Estimated by a model fitted to DFT

ML-predicted r2SCAN+rVV10 gives P41212 SiO2(001) on P21 HfZrO4(001) [ferroelectric hafnia (100)] a separation work of 3.13 J/m2. ML-predicted r2SCAN+rVV10 gives Ta3B2 (100) grown on BP (100) (remark: this method failed a lab check: work of separation) a separation work of 5.08 J/m2. ML-predicted r2SCAN+rVV10 predicts that ScSe (100) grown on Rb2S (111) (remark: this method failed a lab check: work of separation) has a separation work of 0.19 J/m2. ML-predicted r2SCAN+rVV10 predicts that BaAg5 (11-21) grown on YGa2 (10-11) has a separation work of 1.77 J/m2.